Output of a DFT surrogate for known or invented materials.

ScNiBiO (space group P4/nmm), Bi and Sc on each other's sites, charge: 0 by ML-r2SCAN → energy to exchange two nearby atoms 3.93 eV
NdGe6N9 (space group Cmcm), Ge_N + N_Ge antisite pair, charge: 0 by ML-r2SCAN → energy to exchange two nearby atoms 5.34 eV
Sc3Al5O12 (space group Ia-3d), Al and Sc on each other's sites, charge: 0 by ML-r2SCAN → energy to exchange two nearby atoms 2.53 eV
ScPd3 (space group R-3m), Pd and Sc on each other's sites, charge: 0 by ML-r2SCAN → energy to exchange two nearby atoms 1.83 eV
molybdenum sulfide selenide (space group P-6m2, no. 187), S and Se on each other's sites, charge: 0 by ML-r2SCAN+rVV10 → energy to exchange two nearby atoms -0.16 eV
PbCO3 (space group R32), C and Pb on each other's sites, charge: 0 by ML-r2SCAN → energy to exchange two nearby atoms 4.69 eV
Ca6VO8 (space group I4/mmm), Ca and V on each other's sites, charge: 0 by ML-r2SCAN → energy to exchange two nearby atoms 2.10 eV
HfTaTiN$_2$ (space group P6$_3$/mmc, no. 194), Ta and Ti on each other's sites, charge: 0 by ML-r2SCAN → energy to exchange two nearby atoms 0.10 eV